Crystal  Symmetry  Theory  Result
Sr$_{9}$Ni$_{7}$O$_{21}$  P1, no. 1  ML-r2SCAN+U  maximum magnetic moment on an individual atom 1.52 μ_B
CuAlSnS$_{4}$  Imma, no. 74  ML-r2SCAN+rVV10 and r2SCAN  electron effective mass including polaronic renormalisation 0.44 m₀